Estimates from a network trained on simulations for real and hypothetical materials (not calculations):

[ML-r²SCAN shifted to the HSE06 gap] BiGaRh2Se6 in P21/m: estimated onset–gap separation (E_onset − E_gap) = 0.34 eV
[ML-r²SCAN shifted to the HSE06 gap] Cs1 F4 Na2 Rb1 in P2/m: estimated onset–gap separation (E_onset − E_gap) = 0.21 eV
[ML-r²SCAN shifted to the HSE06 gap] Co1 Mg2 O6 Sr2 in C2/m: estimated onset–gap separation (E_onset − E_gap) = 0.15 eV
[ML-r²SCAN+rVV10 shifted to the HSE06 gap] Rb2CdSBr2 in Cmc21: estimated onset–gap separation (E_onset − E_gap) = 0.13 eV
[ML-r²SCAN shifted to the HSE06 gap] Al2 O4 Pd1 in P4/ncc: estimated onset–gap separation (E_onset − E_gap) = 0.39 eV
[ML-r²SCAN+U shifted to the HSE06 gap] F3 Ni2 Pd2 Tl4 V9 in P-1: estimated onset–gap separation (E_onset − E_gap) = 0.22 eV
[ML-r²SCAN shifted to the HSE06 gap] Cr3 Lu1 O8 Zn2 in R-3: estimated onset–gap separation (E_onset − E_gap) = 0.16 eV
[ML-r²SCAN shifted to the HSE06 gap] SrH6F8 in P42/mcm: estimated onset–gap separation (E_onset − E_gap) = 0.22 eV